Surrogate-model predictions

[ML-r²SCAN+rVV10] Pt (100) (Fm-3m)/PbBr2 (001) (Pnma) interface (remark: this method failed a lab check: work of separation): work of separation = 1 J/m²
[ML-r²SCAN+rVV10] Ta3Al2C (100) (P4132)/TaS2 (0001) (P63/mmc) interface: work of separation = 1.9 J/m²
[ML-r²SCAN+rVV10] YPt3 (100) (Pm-3m)/AgCuS (110) (Cmcm) interface (remark: this method failed a lab check: work of separation): work of separation = 2.2 J/m²
[ML-r²SCAN+rVV10] KI (100) (Fm-3m)/AgTaF6 (001) (P42/mcm) interface: work of separation = 0.5 J/m²
[ML-r²SCAN+rVV10] La10Si8O3 (10-10) (P6/mmm)/W (110) (Im-3m) interface: work of separation = 3.1 J/m²
[ML-r²SCAN+rVV10] LaCd (111) (Pm-3m)/YSi2 (001) (I41/amd) interface: work of separation = 2.1 J/m²
[ML-r²SCAN+rVV10] P63mc MoN(10-10) on Fm-3m TbAs(100): work of separation = 2.2 J/m²
[ML-r²SCAN+rVV10] NaBr (110) (Fm-3m)/TiS3 (001) (P21/m) interface: work of separation = 0.2 J/m²
[ML-r²SCAN+rVV10] ErMg (110) (Pm-3m)/BAs (110) (F-43m) interface (remark: this method failed a lab check: work of separation): work of separation = 2.6 J/m²
[ML-r²SCAN+rVV10] Nb5Se4 (100) (I4/m)/Zr5Te4 (100) (I4/m) interface: work of separation = 0.6 J/m²
[ML-r²SCAN+rVV10] P21/m MoTe2(001) on Fm-3m Ni(110): work of separation = 1.8 J/m²
[ML-r²SCAN+rVV10] FeNi3 (110) (Pm-3m)/YNi2 (111) (Fd-3m) interface: work of separation = 3.5 J/m²
[ML-r²SCAN+rVV10] Hf (0001) (P63/mmc)/MnF2 (101) (P42/mnm) interface (remark: this method failed a lab check: work of separation): work of separation = 2.9 J/m²
[ML-r²SCAN+rVV10] SmRh (110) (Pm-3m)/LaNbO4 (110) (C2/c) interface (remark: this method failed a lab check: work of separation): work of separation = 1.5 J/m²
[ML-r²SCAN+rVV10] Nb3Au (111) (Pm-3n)/Y3TaO7 (110) (C2221) interface (remark: this method failed a lab check: work of separation): work of separation = 2.3 J/m²
[ML-r²SCAN+rVV10] Os (0001) on top of Ta-terminated Ta2N (10−11) (ε-Fe2N type) (remark: this method has passed no lab check, and failed one on pairs that react): work of separation = 5.5 J/m²
[ML-r²SCAN+rVV10] ZrTe2 (0001) (P-3m1)/SrSi6N8 (010) (Imm2) interface (remark: this method failed a lab check: work of separation): work of separation = 0.3 J/m²
[ML-r²SCAN+rVV10] PrPt2 (110) (Fd-3m)/Gd2O3 (110) (Ia-3) interface (remark: this method failed a lab check: work of separation): work of separation = 1.9 J/m²
[ML-r²SCAN+rVV10] MnPt (001) (P4/mmm)/ZnRh2O4 (110) (Fd-3m) interface (remark: this method failed a lab check: work of separation): work of separation = 4 J/m²
[ML-r²SCAN+rVV10] ScTe (10-13) (P63/mmc)/CuAu (110) (P4/mmm) interface: work of separation = 2.1 J/m²
[ML-r²SCAN+rVV10] ScSi (010) (Cmcm)/NbN (10-10) (P-6m2) interface: work of separation = 2.4 J/m²
[ML-r²SCAN+rVV10] Ta2Se (001) (P4/nmm)/PbI2 (0001) (P63mc) [4H polytype] interface (remark: this method failed a lab check: work of separation): work of separation = 0.3 J/m²
[ML-r²SCAN+rVV10] Ge (100) (Fd-3m)/Ba2ZrO4 (001) (I4/mmm) interface: work of separation = 1.6 J/m²
[ML-r²SCAN+rVV10] Cmcm HfTe5(010) on I222 Ag2BaSnS4(010) (remark: this method failed a lab check: work of separation): work of separation = 0.2 J/m²